Rough figures, taken from calculations and perturbed at random

3C-SiC, B_C-B_C pair by approximate HSE06 -> binding energy (Fermi level at the conduction band's bottom) -0.79 eV
hexagonal GeO2, single Ge vacancy and the Si_Ge substitutional defect on neighbouring sites by approximate HSE06 (remark: Si_Ge–v_Ge(0) has rearranged away from the named sites; the host may rearrange around Si_Ge–v_Ge(0); Si_Ge–v_Ge can rearrange into a lower defect; v_Ge can rearrange into a lower defect) -> binding energy of the complex formed via Si_Ge(0) + v_Ge(0) → Si_Ge–v_Ge(0) 0.49 eV
monoclinic HfO2 [P21/c], C_O-V_O complex by approximate HSE06 -> complex binding energy for total charge 0 1.77 eV
β-Ga2O3, nearest-neighbor pair of a vacancy on the O site and S in place of one O atom by approximate HSE06 (remark: S_O–v_O(+6) may not be converged; the host may rearrange around S_O–v_O(+6)) -> +6/+4 level below the conduction band minimum 3.72 eV
wurtzite GaN, Li on Ga's site next to Sn on Ga's site by approximate HSE06 -> transition level above valence band (0/-1) 0.35 eV
Hf0.5Zr0.5O2 in hafnia's polar orthorhombic form, with Hf and Zr in alternate (001) planes, single C atom replacing O directly beside substitutional C on the O site by approximate HSE06 (remark: the host may rearrange around C_O(+4); a level of C_O–C_O may be missing) -> pair binding energy for a Fermi level at mid-gap 4.63 eV
β-Si3N4, interstitially diffusing Na in charge state +1 by approximate r2SCAN -> migration barrier (along [0 0 1]) 0.54 eV
α-quartz SiO2, extra, interstitial F atom beside As at a Si site by approximate HSE06 -> (+1/0) level measured from the valence band maximum -0.15 eV
rutile SnO2 [P42/mnm], F on O's site next to a vacancy of Sn by approximate HSE06 (remark: F_O–v_Sn can rearrange into a lower defect; v_Sn can rearrange into a lower defect) -> binding energy (attraction positive) for F_O(+1) + v_Sn(-3) → F_O–v_Sn(-2) 2.29 eV
monoclinic ZrO2, F on O's site next to a vacancy of Zr by approximate HSE06 (remark: the host may rearrange around F_O–v_Zr(0); F_O–v_Zr can rearrange into a lower defect; the host may rearrange around v_Zr(0); v_Zr can rearrange into a lower defect) -> binding energy (positive if they attract) (between neutral defects) 4.03 eV
ZnTe [F-43m], complex of a missing zinc atom and a hydrogen interstitial by approximate HSE06 (remark: v_Zn–H_i(-3) is lower with its parts further apart) -> thermodynamic charge transition level (-1/-3) from the valence band 2.41 eV
GaAs [F-43m], mobile interstitial K in charge state +1, zinc-blende by approximate HSE06 -> kinetic barrier to long-range diffusion (in all three dimensions) 1.48 eV